Estimates, from a fitted model

# ML-estimated in-plane lattice constant [Å]; ML-estimated linear thermal expansion coefficient [10⁻⁶/K]; ML-estimated compression modulus [GPa]; ML-estimated enthalpy of formation [eV atom⁻¹]; ML-estimated modulus of rigidity [GPa]
Ga3Hg [Pm-3m] is 4.674, 22.6, 54, 0.00, 16.0
Ba1.89Sr0.11CoCu2Se2O2 [I4/mmm] is 4.075, 15.6, 66, -1.5, 32.9
tetragonal Cr0.5As0.5O2 [P4_2/mnm, no. 136] is 5.000, 6.5, 117, -1.8, 82
hexagonal Os3Zr [P6_3/mmc, no. 194] is 4.286, 6.2, 285, -0.26, 131
Na3Sc2Al3O9 [R-3c] is 5.519, 9.8, 113, -3.2, 61
cubic CuCo2S3.55Se0.45 [Fd-3m, no. 227] is 9.25, 10.2, 114, -0.49, 45.0
tetragonal LuSi2Co2 [I4/mmm, no. 139] is 3.832, 10.0, 157, -0.74, 95
trigonal SnBaTeO6 [P312, no. 149] is 5.333, 8.1, 87, -2.0, 41.3
cubic Ir2CuO4 [Fd-3m, no. 227] is 8.36, 6.5, 187, -0.76, 47.4
hexagonal Bi5MnSc3 [P6_3/mcm, no. 193] is 9.04, 16.1, 64, -0.58, 22.0
tetragonal Pb2BaO2Cu2Se2 [I4/mmm, no. 139] is 4.232, 17.8, 57, -1.1, 29.6
tetragonal Ru2Al2Yb [I4/mmm, no. 139] is 4.856, 10.3, 137, -0.56, 56
hexagonal Ti4Y2Ba6S17 [P6_3/mmc, no. 194] is 7.60, 17.2, 62, -2.0, 30.1
tetragonal Co29Tb3Si4Ge10 [P4/nmm, no. 129] is 7.79, 11.7, 167, -0.41, 79
trigonal PrNa3Sb2 [P-3m1, no. 164] is 5.078, 23.1, 33.1, -0.78, 21.9
SrFe2Si2 [I4/mmm] is 4.007, 13.6, 80, -0.37, 57
tetragonal CoLiSb [P4/nmm, no. 129] is 4.014, 18.9, 61, -0.34, 35.2
tetragonal Lu0.12Tm0.88VO4 [I4_1/amd, no. 141] is 7.12, 4.8, 139, -3.2, 55
tetragonal Ge2Ir [I4_1/amd, no. 141] is 5.835, 10.6, 168, -0.29, 53
tetragonal C2NaRh [P4/mmm, no. 123] is 3.667, 15.7, 66, 0.10, 34.2
trigonal Ba2H3Cl [P-3m1, no. 164] is 4.403, 19.0, 30.6, -1.2, 19.1
cubic CuCr3Al [Pm-3m, no. 221] is 3.847, 11.4, 142, -0.04, 79
hexagonal LaCaSi [P6/mmm, no. 191] is 4.792, 11.7, 50, -0.66, 33.1
SrSnRh [P213] is 6.72, 13.6, 62, -0.65, 27.5
tetragonal Cu6Ba2P5 [I4/mmm, no. 139] is 4.227, 15.0, 75, -0.51, 42.3
cubic Mn2Nd [Fd-3m, no. 227] is 7.87, 14.1, 64, -0.04, 26.8
MgSi8Rh4 [I4/mmm] is 6.83, 9.6, 167, -0.54, 76
tetragonal Co4La8Ba5O21 [I4/m, no. 87] is 7.77, 13.2, 106, -3.0, 51
cubic CCe3Ga [Pm-3m, no. 221] is 5.025, 9.5, 58, -0.50, 32.0
YPdCuAu [Fm-3m] is 6.283, 14.8, 120, -0.63, 36.5
cubic MnSnPt0.34Ir0.66 [F-43m, no. 216] is 6.38, 8.8, 121, -0.34, 37.4
hexagonal NiMn2Si [P6_3/mmc, no. 194] is 5.285, 12.7, 154, -0.36, 87